Ga2Sb6MoW3S16 (210) surface (Pm)
functional: ML-r2SCAN+rVV10
ionization potential: 5.08 eV

V2CaO2F6 (Cmm2), at a temperature of 300 K
functional: ML-r2SCAN+U
isotopically pure lattice thermal conductivity: 2.30 W m⁻¹ K⁻¹

Cd3BeS4 (R3), (11-26) surface
functional: ML-r2SCAN+rVV10
ionization potential: 6.32 eV

Ni4CoGd (201) surface (Cmmm)
functional: ML-r2SCAN meta-GGA
vacuum work function: 4.03 eV

Fm-3m KI(100) on P42/mnm MoO2(001)
functional: ML-r2SCAN+rVV10
remark: this method failed a lab check
ideal work of separation: 0.57 J m-2

PdLi2K2Se4 (C2/m)
functional: ML-r2SCAN meta-GGA
predicted band gap: 0.36 eV

amorphous SiO2/HfO2 with an oxide layer of 75% Rb and 25% Pm
functional: ML-r2SCAN meta-GGA
remark: a learned potential made the glass; this method failed a lab check; the HfO2 is largely crystalline
change in threshold voltage: -1.758 V

junction between Ge and Mg0.4375Hg0.5625S, (110) orientation, at the in-plane lattice constant of InP
functional: ML-HSE06+SOC
remark: this method failed a lab check
valence-band edge of Ge above that of Hg0.5625Mg0.4375S: 1.76 eV